According to ML-r²SCAN, Y3Zr3SiTe2 in P-62m has a minimum plasma frequency of 1.4 eV.
According to ML-r²SCAN, Pd5InSi in P4/mmm has a minimum plasma frequency of 5.1 eV.
According to ML-r²SCAN, Mn2Cu2GeC in Pmc21 has a minimum plasma frequency of 1.7 eV.
According to ML-r²SCAN, Sc6Ru5Sn in Immm has a minimum plasma frequency of 3.3 eV.
According to ML-r²SCAN, SmFe4Al8 in I4/mmm has a minimum plasma frequency of 3.1 eV.
At the ML-r²SCAN level, CoNi5V4 in P4/mmm shows a minimum plasma frequency of 3.1 eV.
According to ML-r²SCAN, Ag11S3Cl2F7 in P-6m2 has a minimum plasma frequency of 0.5 eV.
According to ML-r²SCAN, La4Sc3Mn3Ge4Ir3Pt5 in Aea2 has a minimum plasma frequency of 1.3 eV.
According to ML-r²SCAN, SrPdGaSn in R3m has a minimum plasma frequency of 3.7 eV.
At the ML-r²SCAN level, Sc6Rh5Ag in Immm shows a minimum plasma frequency of 3.8 eV.
At the ML-r²SCAN level, ScTi2Y5 in I4/mmm shows a minimum plasma frequency of 1.5 eV.
According to ML-r²SCAN, NiIr5Ga4 in P4/mmm has a minimum plasma frequency of 3.1 eV.
According to ML-r²SCAN, Y4NiPd3 in R-3m has a minimum plasma frequency of 5.5 eV.
At the ML-r²SCAN level, LaCu2Al in Pmma shows a minimum plasma frequency of 3.4 eV.
According to ML-r²SCAN, Pt9AlSn2 in P4/mmm has a minimum plasma frequency of 2.1 eV.
According to ML-r2SCAN+rVV10, SrScBi in I4/mmm has a minimum plasma frequency of 0.9 eV.